Estimates, from a fitted model

Columns: ML-estimated heat conductivity [W/mK]; ML-estimated fusion temperature [K]
Tb2MnSnTeSe5 is 1.0 1300
CuTe0.85Se0.15 is 9 990
CuRhSO2 is 4.9 1200
Ca3Nd4H12W3O24 is 1.3 1100
Gd2Mn2O7 is 4.2 2000
Sr3Mg9Sb8 is 3.5 1400
Yb2Cr2O7 is 3.9 2000
Zn0.6Mg0.4Se is 3.9 1500
Cs3Br2Cl is 0.71 870
K3Gd3Te2O12 is 2.2 1800
FeCoO2 is 7.6 1800
CoTi2Se5 is 1.7 1300
Al2Te3.5Se1.5 is 1.0 990
Si3CoP4 is 11 1400
Cd5Si3 is 10 830
ZrSbMo is 10 2100
TbCBr0.96I0.04 is 12 1400
CoSnSb is 10 1100
Sr0.1128Ba0.0072Cd0.84Hg0.04Se is 1.2 1400
Sm4Cd2Sb2Se11 is 0.65 1300
Na2GdLuCl8 is 1.2 890
Zn0.64Cd0.36S (P6_3mc) is 5.3 1600
Cs2YLuCl8 is 0.8 1100
Ba4Zr3O10 is 2.8 2500
boron monoselenide is 80 1300
Ge3Bi2S6 is 1.0 920
Ag3GeNO5Se is 0.73 860
BaH4SO6 is 1.1 710
LiY0.76Lu0.24F4 is 4.4 1100
P2PdS6 is 8 800
Cs2LiEuB2S6 is 1.1 1100
K3Ce2Gd3Mo6O28 is 2.6 1400